Q: What does ML-DFT-r2SCAN give for a largely disordered CaMg gate electrode on amorphous HfO2, interfacial oxygen 7 nm⁻² (remark: a learned potential made the glass; this method failed a lab check)?
A: The effective metal work function is 3.32 eV.

Task: estimate the ML-HSEsol result for La2PbCl2 (space group P-3m1).
Answer: ion-clamped dielectric constant 10.9

Q: What does ML-DFT-r2SCAN give for ordered Hf0.5Ti0.5In2Ga2C4 (space group R-3m)?
A: The shear modulus G is 84 GPa.

Q: What does ML-r2SCAN+rVV10 with HSE06 band edges give for P-4m2 InGaSb2(100) [zincblende (110)] covered by F-43m AlP(110)?
A: The VBM of the film relative to the substrate is -1.37 eV.

Q: What does ML-DD-r2SCANH with spin-orbit coupling give for Nb5Sr22Sb5O47 (space group Pm)?
A: The estimated band gap E_g is 5.71 eV.

Task: estimate the ML-DFT-r2SCAN result for a (201) slab of Ti3ScN4 (space group C2/m).
Answer: E_vac − E_F 2.57 eV

Q: What does ML-DFT-r2SCAN give for Ag3NiIn4Sc4 (space group R3m)?
A: The E_f is -0.38 eV per atom.

Task: estimate the ML-r2SCAN+rVV10 result for amorphous In48Bi31Zn13Si8 oxide (remark: a learned potential made the glass).
Answer: Young's modulus 73 GPa

Q: What does ML-r2SCAN+rVV10 give for Fm-3m Ag(111) on P63/mmc Nb2GaC(0001), fit 2 (remark: this method failed a lab check)?
A: The work of separation W_sep is 3.35 J/m2.

Q: What does ML-DFT-r2SCAN give for a-Si52Se48 (remark: a learned potential made the glass)?
A: The ε(0) is 8.1.

Q: What does ML-r2SCAN, quasi-harmonic to first order give for Sm2BeFeB2RhO10 (space group P2/c)?
A: The direction-averaged linear expansion coefficient α_L(300 K) computed with the r2SCAN functional is 6.4 ppm/°C.

Q: What does ML-DFT-r2SCAN give for a-SnO2–P2O5–ZrO2 (57.5 mol% SnO2, 19.8 mol% P2O5, 22.8 mol% ZrO2) (remark: a learned potential made the glass)?
A: The ε(0) is 11.2.

Task: estimate the ML-r2SCAN+rVV10 result for a film of P6_3/mmc Hf(0001) on F-43m BAs(110) (remark: this method failed a lab check).
Answer: work of separation W_sep 3.34 J/m2

Q: What does ML-r2SCAN+rVV10 give for YLuSr3S6 (space group R-3c)?
A: The hole effective mass m_p* is 1.23 mₑ.

Task: estimate the ML-DFT-r2SCAN result for AuZrF6 (space group P-1).
Answer: shear modulus G 9.4 GPa

Q: What does ML-r2SCAN+rVV10 with HSE06 band edges give for Mo(110) on baryte-type BaSO4(001)?
A: The electron Schottky barrier is 3.39 eV.

Task: estimate the ML-DFT-r2SCAN result for a-Y2O3–SiO2–Ta2O5 (32.4 mol% Y2O3, 52.9 mol% SiO2, 14.7 mol% Ta2O5) (remark: a learned potential made the glass).
Answer: formation energy -3.32 eV per atom

Task: estimate the ML-r2SCAN+rVV10 result for a-WO3–Al2O3–SiO2 (77.2 mol% WO3, 8.7 mol% Al2O3, 14.1 mol% SiO2) (remark: a learned potential made the glass).
Answer: mass density (ρ) 4.76 g/cm^3

Task: estimate the ML-DFT-r2SCAN result for As23Ir20 (space group Ia-3d).
Answer: E_f -0.21 eV per atom

Task: estimate the ML-DFT-r2SCAN result for Zn on top of AlAs(001).
Answer: interfacial energy 0.67 J/m2

Q: What does ML-DFT-r2SCAN give for Co74Ta17Si9 metallic glass (remark: a learned potential made the glass; the modulus is about 15% above a fully relaxed glass's)?
A: The Young's modulus is 174 GPa.

Task: estimate the ML-DFT-r2SCAN result for Ta2YN4 (space group Cmcm).
Answer: E_f -1.56 eV per atom

Q: What does ML-DFT-r2SCAN give for a-TiO2–SrO–ZnO (63 mol% TiO2, 23 mol% SrO, 14 mol% ZnO) (remark: a learned potential made the glass)?
A: The ε(0) is 21.5.

Q: What does ML-r2SCAN+rVV10 give for Bi(0001) on TiAl-ended Ti3AlC(001) (antiperovskite structure) (remark: this method failed a lab check)?
A: The work of separation W_sep is 1.25 J/m2.